Machine-learning estimates, not calculations

## wurtzite GaN, 1NN complex of interstitial N with a single Li interstitial
ML-HSE06 results
remark: shallow levels aren't counted
E(+2/+1) − E_VBM: 1.11 eV

## wurtzite AlN, complex of the N monovacancy and one Cl atom in an interstitial position at nearest-neighbour separation
surrogate HSE06 results
remark: shallow levels aren't counted
ε(+1/0) above the valence band maximum: 2.9 eV

## monoclinic ZrO2 in P21/c, Fe at a Zr site paired with a N_O substitution
ML-HSE06 results
remark: shallow levels aren't counted
position of the +6/+5 level above the VBM: 0.26 eV

## 4H-SiC in P63mc, C_Si substitutional defect adjacent to the Au-on-C substitution
estimated HSE06 results
remark: shallow levels aren't counted
(-1/-2) level measured from the valence band maximum: 2.52 eV

## monoclinic HfO2, Lu_Hf-O_i complex
surrogate HSE06 results
remark: shallow levels aren't counted
(+1/0) level measured from the valence band maximum: 1.19 eV

## alpha-quartz SiO2 in P3221, C occupying one O site adjacent to the Ca_Si substitutional defect
estimated HSE06 results
remark: shallow levels aren't counted
-2/-3 charge-state transition energy above the VBM: 6.54 eV

## β-Si3N4, Si on N's site next to Te on N's site
ML-predicted HSE06 results
remark: shallow levels aren't counted
energy of the 0/-2 transition above the valence band top: 4.95 eV